Machine-learning estimates, not calculations

Lu on Hf's site next to interstitial vanadium (V, which isn't a vacancy) in monoclinic HfO2 [P21/c] was studied in estimated HSE06 hybrid DFT, where its E_bind (isolated defects minus complex) for Lu_Hf^{-} + vanadium_i^{3+} -> (Lu_Hf–vanadium_i)^{2+} equals 0.93 eV.
Se on the O site next to an O interstitial in α-Al2O3 was studied in estimated HSE06 (remark: shallow levels aren't counted), where its transition level above valence band (+1/0) equals 2.31 eV.
Within surrogate HSE06, the C_i-F_i pair in wurtzite GaN (remark: shallow levels aren't counted) is found to have a +2/+1 level, VBM-referenced of 0.21 eV.
Within surrogate HSE06, the Sb_Ga-Cu_i pair in zinc-blende GaAs is found to have an energy lowering upon pairing, Sb_Ga(+2) + Cu_i(-1) → Sb_Ga–Cu_i(+1) of 0.91 eV.
Within ML-estimated HSE06, Cr on C's site next to S on C's site in 4H-SiC is found to have a binding energy (positive if they attract) (Cr_C(+2) + S_C(+2) → Cr_C–S_C(+4)) of -1.4 eV.
A nearest-neighbor pair of a N_i interstitial and an extra, interstitial H atom in C [Fd-3m] was studied in ML-HSE06, where its complex binding energy, H_i(+1) + N_i(0) → H_i–N_i(+1) equals 2.8 eV.
Within ML-r2SCAN, vacancy-mediated gallium diffusion in AlAs [F-43m] (zinc-blende, on As's site, paired with a vacancy of As, charge -1) is found to have a migration barrier of 2.58 eV.
Within surrogate HSE06, the Ca_Al-W_Al pair in wurtzite AlN (remark: shallow levels aren't counted) is found to have a transition level above valence band (+2/+1) of 2.12 eV.
Within estimated HSE06, the Sc_Zr substitutional defect immediately neighbouring a single Ba atom replacing Zr in baddeleyite (ZrO2) is found to have a binding energy (positive if they attract) (Ba_Zr(+1) + Sc_Zr(-1) → Ba_Zr–Sc_Zr(0)) of 0.92 eV.
Within estimated HSE06, the Co_i-Na_i complex in silicon is found to have a pair binding energy at total charge 0 of 0.23 eV.
Within ML-predicted HSE06, As substituting for Ge directly beside Ta occupying one Ge site in argutite (GeO2) (remark: shallow levels aren't counted) is found to have a +2/0 level below the conduction band minimum of 0.73 eV.
W interstitial carrying total charge +2 in BeO [P63mc] (wurtzite) was studied in ML-r2SCAN, where its migration energy equals 1.81 eV.
The 1NN complex of Li occupying one Mg site with the N interstitial in rock-salt MgO was studied in ML-HSE06, where its binding energy of the neutral pair equals 3.02 eV.
Re_Ge–V_Ge pair in charge state +1 in germanium was studied in ML-HSE06, where its migration barrier equals 1.66 eV.
Cd on the Sn sublattice next to a single Be atom replacing Sn in alpha-SnO was studied in ML-predicted HSE06, where its E_B (neutral) equals 0.31 eV.
Within ML-estimated HSE06, the nearest-neighbour pair of substitutional As on the Se site and the N_Se substitutional defect in 2H-WSe2 [P63/mmc] is found to have a binding energy of the complex formed via As_Se(-1) + N_Se(0) → As_Se–N_Se(-1) of 0.08 eV.
Within ML-estimated HSE06, Ba on Zr's site next to Be on Hf's site in HfZrO4 [Pc] (an ordered alloy) is found to have an energy lowering upon pairing, Ba_Zr(0) + Be_Hf(0) → Ba_Zr–Be_Hf(0) of 2.5 eV.
A complex of As in place of one P atom and interstitial H in zinc-blende InP [F-43m] was studied in estimated HSE06, where its reaction energy gain for As_P(0) + H_i(+1) → As_P–H_i(+1) equals 0.19 eV.
Within estimated HSE06, a Be interstitial beside substitutional Ge on the Si sublattice in α-quartz SiO2 is found to have a complex binding energy, Ge_Si(0) + Be_i(0) → Ge_Si–Be_i(0) of 1.34 eV.
The Ag_Zn-Cu_Zn pair in wurtzite ZnO [P63mc] was studied in ML-HSE06, where its binding energy (positive if they attract) (Ag_Zn(+1) + Cu_Zn(0) → Ag_Zn–Cu_Zn(+1)) equals 0.25 eV.
A Be interstitial beside substitutional Ge on the Si sublattice in β-Si3N4 [P63/m] was studied in surrogate HSE06 (remark: shallow levels aren't counted), where its 0/-2 level, VBM-referenced equals 4.97 eV.
Within surrogate HSE06, interstitial Be [+2] in GaP [F-43m] (zinc-blende) is found to have a kinetic barrier to long-range diffusion of 0.81 eV.
Within surrogate HSE06, strontium on the indium site next to the indium vacancy in bixbyite In2O3 is found to have an energy lowering upon pairing, Sr_In(-1) + v_In(0) → Sr_In–v_In(-1) of 0.91 eV.
N on O's site next to Te on O's site in Si2N2O [Cmc21] was studied in ML-estimated HSE06, where its binding energy (attraction positive) for N_O(0) + Te_O(+1) → N_O–Te_O(+1) equals 1.1 eV.